A fitted model's guesses for known or invented materials (not simulated directly):

Compound	Symmetry	System	Method	Remark	Result
RbInTe	Pnma	Au on Te's site	ML-DFT-HSE06	further charges may be stable	transition level below conduction band (+1/0) 0.97 eV
orthorhombic Ba5Ta6O18	Pmmm, No. 47	-	ML-DFT-r2SCAN	-	states at Fermi level 0.194 per eV per atom
cubic AgAlCr4S8	F-43m, No. 216	-	ML-r²SCAN and PBEsol+U	-	largest thickness coupling k2 0.12 %
monoclinic Lu2VO5	C2/m, No. 12	-	ML-DFT-r2SCAN	-	elastic constant (C13) 96 GPa
monoclinic Ba2P3	P21/c, No. 14	-	ML-r²SCAN+rVV10	-	universal anisotropy index 0.35
KBiO3	Pccn	-	ML-DFT-r2SCAN	-	estimated least direct gap slope with log volume -3.88 eV
hexagonal Hf9Nb6SiBi2P3	P-62m, No. 189	-	ML-DFT-r2SCAN	-	reflectance (450 nm) 50.6 %
tetragonal PdBiSn4	I41/amd, No. 141	-	ML-DFT-r2SCAN	-	Poisson ratio 0.413
monoclinic CaPuBr4	C2/m, No. 12	-	ML-r²SCAN+rVV10	-	spin polarisation at Fermi level 100 %
cubic Sr2TaV10Sb25	Im-3, No. 204	-	ML-DFT-r2SCAN	-	largest atomic moment 1.87 μB
monoclinic Cu2Nb2O7	P21/c, No. 14	-	ML-DFT-r2SCAN	-	elastic constant (C13) 97 GPa
cubic InMo6O8	Fm-3m, No. 225	-	ML-DFT-r2SCAN	-	unscreened plasma energy of free electrons 2.08 eV
WPt6Cu5	Cmmm	-	ML-DFT-r2SCAN	-	sunlight absorbed by an opaque piece 34.8 %
orthorhombic PbO	Pbcm, No. 57	-	ML-DFT-HSE06	-	refractive index 2.44
cubic Cs2CaSe3	Fm-3m, No. 225	-	ML-r²SCAN+rVV10	-	highest phonon frequency 264 cm-1
triclinic In3GaGe3	P-1, No. 2	-	ML-DFT-r2SCAN	-	states at the Fermi level 0.264 per eV per atom